Predictions of a model fitted to DFT:

When As₆F₃₈Ir₆Ra₃ (#2) is calculated with ML-hybrid DFT (HSE06), the predicted band gap Eg is 3.29 eV.